Estimates for ideal, clean interfaces

surrogate r2SCAN+rVV10 predicts that hexagonal NiSb(10-10) grown on cubic LaTe(100) has a work per unit area to separate the interface into two free surfaces of 1.3 J/m2.